{"compound": "tetragonal thorium beryllium silicide (ThBeSi)", "space_group": "I41md", "method": "ML-DFT (r2SCAN)", "shear modulus [GPa]": 85}
{"compound": "monoclinic hafnium oxide (Hf12O23)", "space_group": "Cm", "system": "O-site vacancy, in the growth limit that most favours this defect", "method": "ML-r2SCAN with HSE06 band edges", "remark": "further charges may be stable", "formation energy with Fermi level in mid gap [eV]": 1.12}
{"compound": "glassy Te-La-Zr-O (cation ratio Te:La:Zr = 56:35:9)", "method": "ML-DFT (r2SCAN)", "remark": "a learned potential made the glass", "static dielectric constant": 18.1}
{"compound": "trigonal magnesium titanium nitride (Mg3Ti2N4)", "space_group": "P-3m1", "system": "(0001) facet", "method": "an ML model of the study of adsorption in HSE06+D4 (starting from r2SCAN's structures)", "adsorption energy of OH by HSE06+D4 [eV]": -2.20}
{"compound": "orthorhombic CoSc5GeAs", "space_group": "Amm2", "method": "ML-DFT (r2SCAN)", "estimated band gap [eV]": 0.00}
{"compound": "PtS2 monolayer/ZrSiS interface", "method": "ML-r2SCAN+rVV10", "unrelaxed work of separation [J/m²]": 0.28}
{"compound": "K2MnH9", "space_group": "P-62m", "method": "ML-DFT (r2SCAN)", "mean electron effective mass [electron masses]": 3.8}
{"compound": "Sc3InSe4", "space_group": "P4/mmm", "method": "ML-r2SCAN+rVV10", "shear modulus [GPa]": 34.4}
{"compound": "orthorhombic In2Cs2SiP4", "space_group": "Ibam", "method": "ML-r2SCAN+rVV10", "mean lattice thermal conductivity with one isotope of each element at 300 K by the Boltzmann equation in r2SCAN [W/(m K)]": 1.85}
{"compound": "tetragonal Zn4CsAs2P", "space_group": "P4/mmm", "method": "ML-HSE06 with spin-orbit coupling where it matters, averaged at 300 K", "mean hole mass in HSE06 [mₑ]": 0.53}
{"compound": "monoclinic disodium ditungstate (Na2W2O7)", "space_group": "C2", "method": "ML-hybrid DFT (HSE06)", "electronic permittivity": 3.54}
{"compound": "rhombohedral La8As3S5", "space_group": "R-3m", "method": "ML-r2SCAN+rVV10", "bulk modulus [GPa]": 80}